AgBi(CO$_{3}$)$_{2}$ (space group C2/c), migration of the Bi vacancy, ion charge: 2, path: the easiest | ML-HSE06 on a learned potential's paths | barrier height for migration 2.0 eV